Approximate values: calculated results with some random noise added.

Q: What is the approximate r2SCAN segregation energy (from the interior of GaAs) for O as an interstitial at the interface of GaAs on Ge(110) (1.46×10¹⁴ per cm²)? A: -0.69 eV.
Estimated hole barrier from the first layer into the second for Si0.25Ge0.75/Si0.53125Ge0.46875 on Si0.25Ge0.75(001) (approximate HSE06 + SOC): about -0.01 eV.
Approximate r²SCAN with HSE06 band edges | a NiAs/AlN (101̄0) Schottky contact (remark: this method failed its lab check) | electron barrier | about 2.5 eV
The entry for F on O's site next to Si on Hf's site in HfSiO4 (I41/amd) (remark: F_O–Si_Hf(-5) can rearrange into a lower defect; some electrons of F_O–Si_Hf(-5) may be the host's own; F_O–Si_Hf(-5) may not be converged) records the approximate PBE0 transition level above valence band (-1/-5) as 7.3 eV.
For reference, the approximate HSE06 top of the highest hop in which the guest moves for migration of the S_{O}–V_{O} pair in bixbyite yttrium(III) oxide (q=0) (remark: At the highest saddle the closed shell isn't the lowest electronic state) is about 2.8 eV.
The approximate r2SCAN functional places the transition level above valence band (+2/+1) for the S_{O}-Fᵢ associate in monoclinic hafnium dioxide (remark: S_O–F_i can rearrange into a lower defect) at about 1.0 eV.
System: Hg0.125Mg0.875S0.5625Te0.4375/InAs on InAs(110); functional: approximate HSE06 + SOC; hole barrier from the first layer into the second: -1.09 eV.
For the work of separation for InAs (100) (F4̄3m)/SrCuAs (101̄0) (P6₃/mmc), the approximate r²SCAN+rVV10 value is 0.47 J/m².
For the segregation energy (from the interior of GaAs) of F as an interstitial at the interface of In0.25Ga0.75As on GaAs(001) (0.78×10¹⁴ per cm²), approximate r2SCAN yields about -0.19 eV.
For the GaAs/Ge(001) heterointerface, approximate HSE06 gives the valence band offset (GaAs less Ge) as about -0.84 eV.
Based on approximate HSE06, the segregation energy (from the interior of InP) for S replacing As or P at the interface of In₀.₅Ga₀.₅As grown on InP(001) (1.43×10¹⁴ per cm²) is estimated at about 0.0 eV.
Approximate r²SCAN+rVV10 with HSE06 band edges puts the hole barrier for the TaO₂ (110) (P4₂/mnm)/InP (110) (F4̄3m) contact (remark: this method failed a lab check: a barrier's change between two metals on one substrate) at 1.94 eV.
Result for the hydrogen interstitial defect at the interface formed by Si₀.₅Ge₀.₅ on the (001) face of silicon (1.69×10¹⁴ per cm²) (remark: the alloy is an ordered stand-in), approximate r2SCAN level, energy relative to the main interface site (as an interstitial, in the interior of Si0.5Ge0.5): 0.11 eV.
In this work, the hole barrier for the Fe (100) (Im3̄m)/SiC₂N₄ (100) (Pn3̄m) contact (remark: this method failed a lab check: a barrier's change between two metals on one substrate) at the approximate r²SCAN+rVV10 with HSE06 band edges level is about 2.59 eV.
For a system consisting of S on P's site next to Si on In's site in zinc-blende InP (F-43m), the approximate HSE06 binding energy (positive if they attract) (Fermi level at the valence band's top) is about -1.0 eV.
What does approximate HSE06 + SOC give for the segregation energy from the bulk of a-Pt₀.₅₀Si₀.₅₀/Si (contact sample 3, dopant: As_Si, plane 3, site 1, NN: 4 Si)? about -1.06 eV.
In the case of the Sc_{Hf}-V_{O} associate in hafnium dioxide (Pca2₁), the binding energy (positive if they attract) (Sc_Hf(-1) + v_O(+2) → Sc_Hf–v_O(+1)) from approximate r2SCAN is about 0.68 eV.
